Estimated by a model fitted to DFT

Formula, Method, Remark, Work of separation [J/m²]
TiIr3 (100)/indium monosulfide (100), surrogate r²SCAN+rVV10, this method failed a lab check: work of separation, 2.93
Pt(001) on N-ended Ti3AlN(111) (antiperovskite structure), surrogate r²SCAN+rVV10, "this method has passed no lab check, and failed one on pairs that react", 4.73